1. Mg2Si14H14PtO8 [P2_1]: ML-r2SCAN+rVV10 hole mass 2.0 m_e
2. Ca2MnNiP5O17 [P-1]: ML-r2SCAN+U hole mass 12 m_e
3. ScSn2TaO8 [I-4m2]: ML-DFT (r2SCAN) hole mass 2.6 m_e
4. Ca15PtSn16O48 [P1]: ML-DFT (r2SCAN) hole mass 11 m_e
5. Ba3CdF8 [Pm-3m]: ML-DFT (r2SCAN) hole mass 4 m_e
6. InAl4As5 [I-4]: ML-HSE06 with spin-orbit coupling where it matters, averaged at 300 K, over all directions avg. m_h* at the HSE06 level 0.6 m_e
7. Ca2InWO6 [C2/m]: ML-r2SCAN+U hole mass 9 m_e
8. BiInSe2 [R3m]: ML-r2SCAN+rVV10 hole mass 0.30 m_e
9. Ba2CoS4 [P2_1/m]: ML-r2SCAN+rVV10 hole mass 2.3 m_e
10. Tl3InCl4 [I4/mmm]: ML-r2SCAN+rVV10 hole mass 0.3 m_e
11. Ca6Hf5Cd2O18 [Cc]: ML-DFT (r2SCAN) hole mass 5 m_e
12. GaNb3N6 [Pna2_1]: ML-DFT (r2SCAN) hole mass 2.0 m_e
13. Rb2Cu3Br8 [C2/m]: ML-r2SCAN+rVV10 hole mass 6 m_e
14. CsKCe2Nb4O14 [P2_1/m]: ML-r2SCAN+U hole mass 33 m_e
15. LuBO3 [R-3c]: ML-DFT (r2SCAN) hole mass 1.9 m_e
16. Ho3CuSiS7 [P6_3]: ML-DFT (r2SCAN) hole mass 1.4 m_e
17. CsOsH2Br8 [P-1]: ML-r2SCAN+rVV10 hole mass 3 m_e
18. CsLiTiO3 [Cmcm]: ML-DFT (r2SCAN) hole mass 2.6 m_e
19. GaSnTaO6 [P21]: ML-r2SCAN+rVV10 hole mass 3.0 m_e
20. RbHg2Br5 [P212121]: ML-r2SCAN+rVV10 hole mass 4 m_e
21. LiBaAgSnS4 [Pmma]: ML-r2SCAN+rVV10 hole mass 1.0 m_e
22. CaPtO3 [Pnma]: ML-DFT (r2SCAN) hole mass 2.3 m_e
23. Na5ClO6 [C2/m]: ML-DFT (r2SCAN) hole mass 10 m_e
24. MgTl6Zn3AsCl11 [P1]: ML-r2SCAN+rVV10 hole mass 1.9 m_e